Learned estimates of DFT results for real and hypothetical materials (not simulated directly)

amorphous B57Si26Nb17 oxide was studied in ML-r2SCAN with HSE06's shift (remark: a learned potential made the glass; this method failed a lab check), where its predicted Tauc optical gap equals 4.92 eV.
a Fe(110) contact to 1L-Sb<sub>2</sub>Te<sub>3</sub> was studied in ML-r2SCAN+rVV10 with HSE06 band edges (remark: this method failed a lab check), where its barrier height Φ<sub>Bn</sub> equals -0.25 eV.
Ir hopping between interstitial positions in TaIrP in Pnma (path: the easiest) was studied in ML-r2SCAN on a learned potential's paths, where its activation energy for migration equals 1.27 eV.
Within ML-DFT-HSE06, MgPdW<sub>2</sub>O<sub>8</sub>(113) in P4<sub>2</sub>/mmc (from the bulk band edges) is found to have a VBM depth below vacuum of 8.00 eV.
Within ML-r2SCAN+rVV10, amorphous Ge51Zn49 oxide (remark: a learned potential made the glass) is found to have a ρ of 4.85 g/cc.
crystalline NbSbN2 on amorphous HfO2 with 4.5 O/nm² between them was studied in ML-DFT-r2SCAN (remark: a learned potential made the glass), where its ideal work of separation with unrelaxed surfaces equals 3.64 J/m².
a crystalline Mo<sub>3</sub>NbN<sub>4</sub>/a-ZrO<sub>2</sub> stack was studied in ML-DFT-r2SCAN (remark: a learned potential made the glass), where its ideal work of separation with unrelaxed surfaces equals 2.30 J/m².
Within ML-DFT-HSE06, Tl<sub>3</sub>PO<sub>4</sub> in I-43m is found to have a predicted VBM–CBM gap of 3.31 eV.
amorphous Si-B-P-O (cation ratio Si:B:P = 37:36:27) was studied in ML-DFT-r2SCAN (remark: a learned potential made the glass), where its ε(0) equals 4.03.
A W vacancy defect in WHfS<sub>4</sub> in P-6m2 was studied in ML-DFT-HSE06 (remark: further charges may be stable), where its (0/1-) level relative to the valence band maximum equals 0.50 eV.
Within ML-r2SCAN+rVV10 with HSE06 band edges, a trigonal Ta<sub>2</sub>C(10-10)/hexagonal BN(0001) stack (remark: this method failed a lab check) is found to have a barrier height Φ<sub>Bn</sub> of 1.96 eV.
A dilute substitutional B dopant in C in P6<sub>3</sub>/mmc was studied in ML-r2SCAN+rVV10, where its enthalpy of solution from the pure element equals 1.04 eV.
Co<sub>3</sub>Mg<sub>3</sub>Nb<sub>2</sub>O<sub>16</sub> in P1 was studied in ML-r2SCAN+U, where its effective mass of holes equals 12.0 m_e.
Within ML-DFT-r2SCAN, amorphous Ta75Y25 oxide (remark: a learned potential made the glass) is found to have a ΔE<sub>f</sub> of -3.04 eV per atom.
Within ML-r2SCAN with hybrid band edges, amorphous Al2Ti2O7 on monolayer WSe2 (remark: a learned potential made the glass; this method failed a lab check) is found to have a conduction-edge offset (Al<sub>2</sub>Ti<sub>2</sub>O<sub>7</sub> relative to WSe<sub>2</sub>) of 0.17 eV.
Within ML-DFT-r2SCAN, the (111) surface of V7Ag in Pmmm is found to have a work function φ of 3.90 eV.